Machine-learning estimates, not calculations

ML-predicted HSE06 gives S_{O}-Sc_{Mg} in rock-salt magnesium oxide a pair binding energy (S_{O} (q = 0) + Sc_{Mg} (q = +1) -> (S_{O}-Sc_{Mg}) (q = +1), positive means attraction) of 0.01 eV. ML-predicted HSE06 predicts that C on Ga's site next to Si on In's site in CuAu-I ordered InGaAs2 (P-4m2) (an ordered alloy) has a pair binding energy (Fermi energy at the valence band edge, positive means attraction) of -0.28 eV. ML-estimated HSE06 predicts that Mn_{Si}-Sb_{Si} in β-silicon nitride (No. 176) has a pair binding energy (Fermi energy at mid-gap, positive means attraction) of 1.03 eV. ML-estimated HSE06 gives Br_{Te}-Si_{Te} in zinc-blende ZnTe (remark: shallow levels aren't counted) a (+/−) level relative to the valence band maximum of 0.42 eV. estimated HSE06 gives a vacancy of N next to interstitial Ni in wurtzite AlN (P63mc) (remark: shallow levels aren't counted) a (+/0) level relative to the valence band maximum of 3.8 eV. ML-predicted HSE06 gives As on Zr's site next to Sc on Zr's site in monoclinic ZrO2 (P21/c) a pair binding energy (Fermi level at the host's own trapped hole's level, positive means attraction) of 0.14 eV. ML-predicted HSE06 predicts that Ga_{Y}-Cl_{i} in cubic yttrium oxide (No. 206) (remark: shallow levels aren't counted) has a (0/−) level relative to the valence band maximum of 2.77 eV. ML-predicted r²SCAN gives interstitial hafnium diffusion in wurtzite beryllium oxide (q = +4) a migration barrier of 2.91 eV. ML-estimated HSE06 gives As_{Si}-C_{i} in low quartz (silica) a pair binding energy (As_{Si} (q = -1) + C_{i} (q = 0) -> (As_{Si}-C_{i}) (q = -1), positive means attraction) of 2.03 eV. ML-predicted HSE06 predicts that Co_{i}-Cu_{i} in ceria (CeO2) (remark: shallow levels aren't counted) has a (2+/+) level relative to the valence band maximum of 3.1 eV. ML-estimated r²SCAN gives Bi migration by the interstitial mechanism in HfO2 (P21/c) (monoclinic, charge +5) a migration barrier of 2.4 eV. surrogate HSE06 gives N_{O}-Nb_{Sc} in C-type scandium oxide (remark: shallow levels aren't counted) a (0/−) level relative to the valence band maximum of 4.77 eV. ML-HSE06 gives Hf_{B}-Cu_{i} in h-boron nitride (No. 194) a pair binding energy (Hf_{B} (q = 0) + Cu_{i} (q = +1) -> (Hf_{B}-Cu_{i}) (q = +1), positive means attraction) of 1.22 eV. ML-estimated HSE06 gives Ga_{In}-Si_{O} in bixbyite indium oxide a pair binding energy (Fermi energy at the conduction band edge, positive means attraction) of 0.73 eV. ML-estimated HSE06 predicts that N_{Ge}-Na_{Ge} in diamond-cubic germanium has a pair binding energy (neutral defects, positive means attraction) of 2.56 eV. ML-predicted HSE06 gives interstitial iodine diffusion in rhombohedral lithium tantalate (q = -1) a migration barrier of 1.31 eV. ML-predicted HSE06 predicts that I_{O}-Cu_{i} in rutile germanium dioxide (No. 136) has a pair binding energy (neutral defects, positive means attraction) of 0.44 eV. ML-estimated HSE06 gives Nb on Zn's site next to interstitial Na in wurtzite ZnO (P63mc) (remark: shallow levels aren't counted) a (2+/+) level relative to the valence band maximum of 2.47 eV. surrogate HSE06 predicts that Nb_{Ga}-Na_{i} in β-gallium oxide (No. 12) (remark: shallow levels aren't counted) has a (2+/+) level relative to the valence band maximum of 3.17 eV. ML-predicted r²SCAN predicts that diffusion of the Ta_{Ga}-Vac_{Ga} complex in zinc-blende gallium arsenide (q = -2) has a migration barrier of 2.02 eV. estimated HSE06 predicts that Ar migration by the interstitial mechanism in InGaZnO4 (P2/m) (ordered crystalline, charge 0) has a migration barrier of 0.97 eV. surrogate HSE06 gives Sb_{La}-Si_{Al} in rhombohedral lanthanum aluminate a pair binding energy (Sb_{La} (q = 0) + Si_{Al} (q = +1) -> (Sb_{La}-Si_{Al}) (q = +1), positive means attraction) of 0.11 eV. surrogate HSE06 predicts that Ti_{Zn}-Vac_{Zn} in zinc-blende ZnS (remark: shallow levels aren't counted) has a (−/2−) level relative to the valence band maximum of 3.02 eV. ML-HSE06 gives interstitial palladium diffusion in fluorite-type calcium fluoride (q = +2) a migration barrier of 1.97 eV.